Surrogate-model predictions

Within estimated r2SCAN, migration of the Ga interstitial in rutile GeO2 (+3 charge state) is found to have a migration barrier of 0.29 eV.

Within estimated r2SCAN, migration of the Ag interstitial in θ-Al2O3 (neutral) is found to have a migration barrier of 0.19 eV.

Migration of the Ru interstitial in ZnTe (zinc telluride) (+4 charge state) was studied in ML-predicted r2SCAN, where its migration barrier equals 1.42 eV.

Migration of the Ar interstitial in ZnO (zinc oxide) (neutral) was studied in ML-r2SCAN, where its migration barrier equals 0.75 eV.